Surrogate-model predictions

ML-predicted r2SCAN+rVV10 predicts that hexagonal strontium(10-10)/cubic boron nitride (100) (remark: this method failed a lab check: work of separation) has an ideal work of separation of 2.83 J/m2. ML-predicted r2SCAN+rVV10 predicts that Cmcm BaPd(111) on Pnma SnSe(100) (remark: this method failed a lab check: work of separation) has an ideal work of separation of 0.97 J/m2. ML-predicted r2SCAN+rVV10 gives hexagonal titanium diboride (0001)/trigonal Ti6O(0001) an ideal work of separation of 8.87 J/m2. ML-predicted r2SCAN+rVV10 predicts that orthorhombic AuSn4(010)/cubic molybdenum(110) has an ideal work of separation of 2.96 J/m2. ML-predicted r2SCAN+rVV10 gives Fm-3m Fe3Al(100) on P63/mmc Lu(10-10) an ideal work of separation of 3.64 J/m2. ML-predicted r2SCAN+rVV10 gives cubic hafnium nitride (100)/orthorhombic Ca3SiO(001) (remark: this method failed a lab check: work of separation) an ideal work of separation of 0.82 J/m2. ML-predicted r2SCAN+rVV10 predicts that P4/mbm Mo3B2(201) on Pa-3 ZnSe2(110) (remark: this method failed a lab check: work of separation) has an ideal work of separation of 2.75 J/m2. ML-predicted r2SCAN+rVV10 gives cubic aluminum(100)/cubic Nb3Pt(100) an ideal work of separation of 4.1 J/m2. ML-predicted r2SCAN+rVV10 predicts that hexagonal Ti2GaN(0001)/cubic lanthanum aluminate (110) (remark: this method failed a lab check: work of separation) has an ideal work of separation of 2.59 J/m2. ML-predicted r2SCAN+rVV10 predicts that orthorhombic nickel monosilicide (001)/orthorhombic molybdenum trioxide (100) (remark: this method failed a lab check: work of separation) has an ideal work of separation of 1.57 J/m2. ML-predicted r2SCAN+rVV10 gives hexagonal PtSb(10-11)/cubic titanium nitride (100) an ideal work of separation of 1.94 J/m2. ML-predicted r2SCAN+rVV10 predicts that orthorhombic cobalt digermanide (110)/cubic BaNbO3(100) has an ideal work of separation of 2.11 J/m2. ML-predicted r2SCAN+rVV10 predicts that the iridium(111)/tungsten carbide-structured molybdenum monocarbide (10−10) interface (remark: this method has passed no lab check, and failed one on pairs that react) has an ideal work of separation of 4.76 J/m2. ML-predicted r2SCAN+rVV10 gives V(110) on Ta-ended TaN(0001) (tungsten carbide structure) (remark: this method has passed no lab check, and failed one on pairs that react) an ideal work of separation of 5.71 J/m2. ML-predicted r2SCAN+rVV10 predicts that rhombohedral nickel carbide (10-14)/trigonal Co2AlSi2(11-20) has an ideal work of separation of 4.1 J/m2. ML-predicted r2SCAN+rVV10 predicts that orthorhombic FeAl3Si2(001)/trigonal Co2AlSi2(01-11) has an ideal work of separation of 2.82 J/m2.